Estimated by a model fitted to DFT

Task: estimate the surrogate hybrid DFT (HSE06) result for Mn migration by the vacancy mechanism in GeO2 [P42/mnm] (rutile, on Ge's site, paired with a vacancy of Ge, charge -1).
Answer: migration barrier 3.2 eV